* orthorhombic ordered RbSe0.5S0.5 (Cmcm), 300 K: ML-r2SCAN+rVV10 monoisotopic lattice thermal conductivity 0.93 W/m·K
* tetragonal AgIn5Se4S4 (P-42m): ML-DFT-HSE06 ε∞ 6.09